Calculated results with some random noise added

Ga on Si's site next to interstitial Ni in diamond cubic Si (Fd-3m) was studied in approximate HSE06, where its (0/1−) level's depth below the conduction band minimum equals 0.47 eV.
Within approximate HSE06, As diffusing interstitially in ZnTe (q=+1) is found to have a 3D migration barrier of 0.77 eV.
Within approximate r2SCAN, He migration by the interstitial mechanism in SrTiO3 (I4/mcm) (tetragonal, charge 0) is found to have a 3D migration barrier of 0.6 eV.
The Sb_Sn-N_O complex in rutile SnO2 (P42/mnm) was studied in approximate HSE06 (remark: N_O–Sb_Sn(+6) may not be converged; the host may rearrange around N_O–Sb_Sn(+6); N_O(+5) can rearrange into a lower defect; N_O(+5) may not be converged; the host may rearrange around N_O(+5)), where its E_bind (positive = bound) for N_O⁵⁺ + Sb_Sn¹⁺ -> (N_O–Sb_Sn)⁶⁺ equals -0.67 eV.
The P_S-Cl_S complex in 2H-MoS2 was studied in approximate HSE06, where its E_bind (positive = bound) for Fermi energy at the conduction band edge equals -0.15 eV.
Mg-vacancy-assisted migration of Mg-site Ca in MgO (q=-2) was studied in approximate r2SCAN, where its 3D migration barrier equals 2.02 eV.
Within approximate HSE06, Mg on Sc's site next to a vacancy of Sc in cubic Sc2O3 (Ia-3) (remark: Mg_Sc–v_Sc(-4) may not be converged) is found to have a (1−/4−) level's depth below the conduction band minimum of 3.19 eV.
The Li_Zn-Al_Ga complex in InGaZnO4 (P2/m) (ordered alloy) was studied in approximate HSE06, where its E_bind (positive = bound) for Al_Ga⁰ + Li_Zn¹⁻ -> (Al_Ga–Li_Zn)¹⁻ equals -0.12 eV.
The H_i-Cl_O complex in cuprite (Cu2O) was studied in approximate HSE06, where its (1+/0) level relative to the valence band maximum equals 0.55 eV.
Ru-vacancy-assisted migration of Ru-site Sn in Ru was studied in approximate r2SCAN, where its migration barrier at least along [1 0 0] equals 2.57 eV.
Within approximate HSE06, the Be_C-B_C complex in C (Fd-3m) is found to have an E_bind (positive = bound) for B_C¹⁻ + Be_C⁰ -> (B_C–Be_C)¹⁻ of 1.21 eV.
The P_N-O_N complex in GaN was studied in approximate HSE06, where its E_bind (positive = bound) for neutral defects equals -0.18 eV.
Within approximate HSE06, the Sr_Hf-Sc_Hf complex in ferroelectric orthorhombic HfO2 is found to have an E_bind (positive = bound) for Fermi energy at mid-gap of -0.44 eV.
Within approximate HSE06, the Y_Al-C_Al complex in alpha-Al2O3 (R-3c) is found to have a (0/1−) level's depth below the conduction band minimum of 3.54 eV.
The V_Si-O_C complex in 4H-SiC (P63mc) was studied in approximate HSE06, where its (0/1−) level relative to the valence band maximum equals 1.91 eV.
Within approximate HSE06, the V_O-N_O complex in Si2N2O (Cmc21) is found to have a (0/1−) level relative to the valence band maximum of 2.3 eV.